{"compound": "gadolinium lutetium oxide (Gd3Lu5O12)", "space_group": "R-3", "system": "(21-34) surface", "method": "ML-r2SCAN+rVV10", "E_vac − E_VBM [eV]": 4.64}
{"compound": "(010) PbMg2GeO6 surface", "space_group": "P-1", "method": "ML-r2SCAN", "E_vac − E_VBM [eV]": 6.84}
{"compound": "lithium nitride (Li3N)", "space_group": "P63/mmc", "system": "(30-31) surface", "method": "ML-r2SCAN", "E_vac − E_VBM [eV]": 2.57}
{"compound": "barium bismuth niobium oxide (BaBiNbO5)", "space_group": "Pbca", "system": "(001) surface", "method": "ML-r2SCAN", "E_vac − E_VBM [eV]": 5.65}